ML-r2SCAN with HSE06 band edges gives a native oxygen interstitial in gadolinium copper oxide GdCu3O3 (space group I4_1/amd, tetragonal) (remark: further charges may be stable) a charge-state transition level (0/+) referenced to the VBM of 0.45 eV. ML-r2SCAN predicts that Ta4NiSi (space group P4/mcc) has a ΔEf of -0.44 eV atom⁻¹. ML-GW (G0W0@r2SCAN) predicts that Ba2Be3CdP4O16 (space group P6_3, hexagonal) has a predicted electronic band gap of 7.93 eV. ML-r2SCAN+rVV10 predicts that BeZnTe2 (space group Pna21) has a direction-averaged phonon thermal conductivity of the isotopically pure crystal at 300 K from the Boltzmann transport equation with r2SCAN of 16.6 W/m·K.